Estimates from a network trained on simulations:

triclinic Al2C26N42 (P-1)
functional: ML-HSE06 hybrid DFT
predicted smallest direct gap: 3.86 eV

a-Zr0.39Nb0.27Sr0.22Hf0.12O1.915
functional: ML-r2SCAN+rVV10
remark: a learned potential made the glass
average bond length: 2.206 Å

trigonal Hf9Hg4K2Ta12 (P-31m)
functional: ML-r2SCAN meta-GGA
ΔE_f with SOC: 0.01 eV per atom

orthorhombic HfO3Rb2 (Cmcm)
functional: ML-r2SCAN meta-GGA
m_e* (DOS): 0.45 m_0

tetragonal Ge2OSe6Sr2Zn(201) surface (P-421m), from the bulk band edges
functional: ML-r2SCAN meta-GGA
E_vac − E_CBM: 4.12 eV

orthorhombic Au5CuP (Cmcm)
functional: ML-r2SCAN meta-GGA
ρ_0λ along the best axis: 14.3 ×10⁻¹⁶ Ω m²

tetragonal F7MnRb3 (P4/mbm)
functional: ML-r2SCAN+U shifted to the HSE06 gap
Abbe number: 45.4

triclinic Ho2O14Se2W2Zn (P-1)
functional: ML-r2SCAN meta-GGA
elastic stiffness C66: 46.6 GPa

triclinic ordered AgIn0.5Ga0.5Se0.5S1.5 (P1)
functional: ML-r2SCAN+rVV10 and r2SCAN
piezoelectric voltage constant g_33 maximized over crystal orientation: 97 mV m/N

tetragonal Ga2MgN4Si (I-42m), Ru_Mg center
functional: ML-r2SCAN with HSE06 band edges
remark: further charges may be stable
donor ionization energy (+1/0): 1.74 eV

orthorhombic ordered K0.5Na0.5YTe0.5Se1.5 (Cmcm)
functional: ML-r2SCAN+rVV10
modulus of elasticity: 56 GPa

monoclinic NaO8PSb2 (C2/c)
functional: ML-r2SCAN meta-GGA
predicted volume deformation potential of the minimum direct band gap: -8.38 eV

tetragonal AlAs2Sc(102) surface (I-42d)
functional: ML-r2SCAN+rVV10
predicted E_g(surface): 1.17 eV

tetragonal CuNa2Se4Ta (P-42m)
functional: ML-r2SCAN+SOC
spin splitting ΔE_VB: 0.24 meV

monoclinic Ba2O6SrTe (C2/m)
functional: ML-r2SCAN+SOC
r2SCAN+SOC band gap: 4.28 eV

triclinic GaNi3Rh (P-1)
functional: ML-r2SCAN meta-GGA
spin polarization P of the electric current: 54 %